Q: What does ML-DFT-r2SCAN give for Mn6NbAl4Si8 (C2/c)?
A: The E_f is -0.28 eV per atom.

Q: What does ML-r2SCAN+rVV10 with HSE06 band edges give for I4/mcm CoSn2(100) on P42/nmc ZrO2(001) (remark: this method failed a lab check)?
A: The Ec − EF at the interface is 1.25 eV.

Task: estimate the ML-DFT-HSE06 result for CrIrSe4 (P6_222).
Answer: estimated band gap Eg 0.00 eV

Q: What does an ML model of the study of adsorption in HSE06+D4 (starting from r2SCAN's structures) give for Hf10MnCo8Pd4(100) surface (P4/mmm)?
A: The energy of adsorption of OH from the D4-corrected HSE06 hybrid functional is -2.30 eV.

Q: What does ML-r2SCAN+rVV10 give for double-layer SnTiSe (remark: this method failed a lab check)?
A: The work of separation is 0.435 J m-2.

Task: estimate the ML-r2SCAN with HSE06's shift result for amorphous W15Te57Se28 (remark: a learned potential made the glass; this method failed a lab check).
Answer: estimated optical gap E_opt from Tauc extrapolation 0.88 eV

Q: What does ML-DFT-r2SCAN give for Cd4Y6O12Te(110) surface (I-43m)?
A: The IP is 4.73 eV.

Task: estimate the ML-HSE06 + SOC result for Si0.96875Ge0.03125/Si0.875Ge0.125 on Si(110) (remark: this method failed a lab check).
Answer: conduction-band offset (Si0.875Ge0.125 minus Si0.96875Ge0.03125) 0.02 eV

Task: estimate the ML model of the study of adsorption in HSE06 (starting from r2SCAN's structures) result for cubic perovskite EuPdH3(111) surface.
Answer: HSE06-calculated hydrogen adsorption energy ΔE_H -0.31 eV

Q: What does ML-DFT-r2SCAN give for crystalline HfRuC2 on a zirconia substrate (remark: a learned potential made the glass)?
A: The unrelaxed work of adhesion is 2.10 J m-2.

Task: estimate the ML-r2SCAN+rVV10 with HSE06 band edges result for Ca2Ga2O5(110) (Ima2) deposited on magnesium pyrovanadate (010) (P-1).
Answer: valence-band offset (Ca2Ga2O5 minus Mg2V2O7) 2.02 eV

Q: What does ML-DFT-r2SCAN give for Rh on O-terminated diamond(110)?
A: The interface energy per unit area is 2.70 J m-2.

Task: estimate the ML-DFT-r2SCAN result for the (101) surface of SrAgTaO4 (P21/m) (from the bulk band edges).
Answer: IP 5.52 eV

Task: estimate the ML-DFT-r2SCAN result for Sc12Ge3Ru6Pb (Pm).
Answer: estimated band gap Eg 0.00 eV

Q: What does ML-r2SCAN+rVV10 with HSE06 band edges give for Ba3As14(010) (P2_1/c) deposited on NdRhO3(100) (Pnma) (remark: 4f levels left out)?
A: The valence-band offset (Ba3As14 minus NdRhO3) is 0.40 eV.

Task: estimate the ML-DFT-r2SCAN result for Na2MgMnO4(001) surface (P2/m).
Answer: IP 1.95 eV